Approximate values from a learned model for possibly hypothetical materials (not calculations)

ML-DFT (r2SCAN) run on IrNbRhSn [F-43m] finished: AU = 9